Values estimated by a neural network for real and hypothetical materials

We ran ML-r²SCAN on a neutral vacant lead site (Va<sub>Pb</sub>) in Y<sub>2</sub>Rh<sub>2</sub>Pb [P4/mbm, tetragonal] (Pb-rich conditions) and found that its ΔE<sub>f</sub> is 2.1 eV.
When a neutral vacant barium site (Va<sub>Ba</sub>) in Ba<sub>3</sub>Au<sub>4</sub> [Immm, orthorhombic] (Ba-rich conditions) is calculated with ML-r²SCAN, the ΔE<sub>f</sub> is 2.4 eV.